ML-r²SCAN+rVV10 predicts that B2Ba2Sr2Te7 (P4/nbm) has a vibrational free energy F_vib at T = 200 K of -11 meV atom⁻¹.
ML-DFT-r2SCAN predicts that Ca2LaO6Ta (R3) has a vibrational free energy F_vib at T = 200 K of 46 meV atom⁻¹.
ML-DFT-r2SCAN predicts that CdInPS (I2_12_12_1) has a vibrational free energy F_vib at T = 200 K of 9 meV atom⁻¹.
ML-DFT-r2SCAN gives Zn2Cd3In5Bi5S20 (Imma) a vibrational free energy F_vib at T = 200 K of 4 meV atom⁻¹.
ML-DFT-r2SCAN gives AsNa4O6Sc (P-1) a vibrational free energy F_vib at T = 200 K of 53 meV atom⁻¹.
ML-r²SCAN+rVV10 predicts that KS4TaTl2 (Pmn2_1) has a vibrational free energy F_vib at T = 200 K of -12 meV atom⁻¹.
ML-DFT-r2SCAN gives Fe3Ge2O3Se2 (Pbam) a vibrational free energy F_vib at T = 200 K of 22 meV atom⁻¹.
ML-DFT-r2SCAN predicts that Rb2CrO4 (dirubidium chromate) (Pnma) has a vibrational free energy F_vib at T = 200 K of 35 meV atom⁻¹.
ML-r²SCAN+rVV10 gives AgTiO2F (Ima2) a vibrational free energy F_vib at T = 200 K of 37 meV atom⁻¹.
ML-DFT-r2SCAN gives Mg4O13Sc2SrV2 (P-1) a vibrational free energy F_vib at T = 200 K of 62 meV atom⁻¹.
ML-DFT-r2SCAN predicts that ZnGa2SnN4 (I-42m) has a vibrational free energy F_vib at T = 200 K of 63 meV atom⁻¹.
ML-DFT-r2SCAN predicts that F24SSe3Zn4 (R-3) has a vibrational free energy F_vib at T = 200 K of 39 meV atom⁻¹.
ML-DFT-r2SCAN gives CoCu2O2 (I4_1/amd) a vibrational free energy F_vib at T = 200 K of 35 meV atom⁻¹.
ML-r²SCAN+U gives FeO5ScSr2 (Cmc2_1) a vibrational free energy F_vib at T = 200 K of 45 meV atom⁻¹.
ML-r²SCAN+U gives Bi2Ca2O5 (C2/c) a vibrational free energy F_vib at T = 200 K of 33 meV atom⁻¹.
ML-r²SCAN+rVV10 gives Ga2Sb4Te5Zn6 (P2_1) a vibrational free energy F_vib at T = 200 K of -9 meV atom⁻¹.
ML-r²SCAN+U predicts that AgCoO2 (silver cobaltite) (C2/c) has a vibrational free energy F_vib at T = 200 K of 56 meV atom⁻¹.
ML-DFT-r2SCAN predicts that O11SrZr5 (Cmcm) has a vibrational free energy F_vib at T = 200 K of 55 meV atom⁻¹.
ML-r²SCAN+rVV10 predicts that AuF4O (I4) has a vibrational free energy F_vib at T = 200 K of 37 meV atom⁻¹.
ML-DFT-r2SCAN gives GePu (Cmcm) a vibrational free energy F_vib at T = 200 K of -16 meV atom⁻¹.
ML-DFT-r2SCAN gives BaO24Pa6Sn4 (R-3) a vibrational free energy F_vib at T = 200 K of 49 meV atom⁻¹.
ML-DFT-r2SCAN predicts that Cd2Ru(SiAs)6 (P-31m) has a vibrational free energy F_vib at T = 200 K of 20 meV atom⁻¹.
ML-r²SCAN+U gives F12FrLi6 (R-3) a vibrational free energy F_vib at T = 200 K of 32 meV atom⁻¹.
ML-DFT-r2SCAN predicts that O16SW3Zn4 (I4_1/amd) has a vibrational free energy F_vib at T = 200 K of 64 meV atom⁻¹.